Q: What does ML-r2SCAN meta-GGA give for BeZr$_4$N$_3$ (P6$_3$/mmc)?
A: The ΔE$_f$ is -1.5 eV per atom.

Task: estimate the ML-r2SCAN meta-GGA result for CuSrSbO$_6$ (C2/c).
Answer: ΔE$_f$ -1.5 eV per atom

Task: estimate the ML-r2SCAN+rVV10 result for Bi$_9$Sb$_4$As$_3$ (R3m).
Answer: ΔE$_f$ 0.0 eV per atom

Q: What does ML-r2SCAN+U give for BaCu(PO$_4$)F (P2$_1$2$_1$2$_1$)?
A: The ΔE$_f$ is -2.7 eV per atom.